Neural-network predictions for materials that may not exist:

crystal	method	valence band discontinuity ΔEv (positive if higher in the film) [eV]
HfS2 (0001)/Si (110) heterostructure, coincidence cell 3	ML-r²SCAN+rVV10 with HSE06 band edges	-0.74
R-3m Sr2NBr(0001) on Fd-3m Si(100), fit 4	ML-r²SCAN+rVV10 with HSE06 band edges	-0.76
ZnTe (110)/HfSiO4 (101) heterostructure	ML-r²SCAN+rVV10 with HSE06 band edges	2.76
Nb2O5 (100)/SrCaSn (100) heterostructure	ML-r²SCAN+rVV10 with HSE06 band edges	-3.96